Learned estimates of DFT results for real and hypothetical materials:

We ran ML-r²SCAN+rVV10 with HSE06 band edges on Sb on Se's site in Rb4Th2(P2Se6)3 [P-1] (remark: further charges may be stable) and found that its acceptor level (0/1-) above Ev is 1.22 eV. When TaPdAuZn [P4mm] is calculated with ML-r²SCAN, the predicted bandgap energy is 0.00 eV. We ran ML-HSE on a (010)-oriented Ba₃N₄U surface [Fmm2] (from the bulk band edges) and found that its ionization energy is 2.24 eV. When Rb5Se [Pmmn] is calculated with ML-r²SCAN, the formation enthalpy is -0.54 eV/atom. When a F self-interstitial in barium zinc fluoride [Cmc2₁] is calculated with ML-r²SCAN with HSE06 band edges (remark: further charges may be stable), the acceptor level (0/1-) above Ev is 1.56 eV. When V2Fe3Ni19O28 [C2] is calculated with ML-r²SCAN+U (remark: without LO-TO splitting), the top zone-centre optical mode is 673 cm-1. We ran ML-r²SCAN with HSE06's shift on amorphous Te-Ge-Si (28 at.% Ge and 4 at.% Si, balance Te) (remark: a learned potential made the glass; this method failed a lab check) and found that its predicted optical band gap Eg from the Tauc plot is 0.57 eV. We ran ML-r²SCAN on a (001)-oriented Cu₂Y surface [I4/mmm] and found that its E_vac − EF is 4.28 eV.